Machine-learning estimates, not calculations

Compound  Method  Remark  Work of separation W_sep [J m-2]
I41/amd YVO4(100) on R-3m KLaO2(0001)  ML-r²SCAN+rVV10  -  0.53
SrNbO₃ (101) on top of CoSn (10-10)  ML-r²SCAN+rVV10  -  2.11
WSi₂ (001) on top of Ru (10-11)  ML-r²SCAN+rVV10  -  5.05
Ir₄Si₅ (100) on top of RuAl (111)  ML-r²SCAN+rVV10  -  4.59
Fm-3m Fe3Si(110) on P-421c Pd4Se(100)  ML-r²SCAN+rVV10  -  3.95
Ti₃Al (20-21) on top of Cd (0001)  ML-r²SCAN+rVV10  -  2.41
Ca (110) on top of BeSe (100)  ML-r²SCAN+rVV10  this method failed a lab check: work of separation  1.4
Ru (0001) on top of Li (110)  ML-r²SCAN+rVV10  -  2.42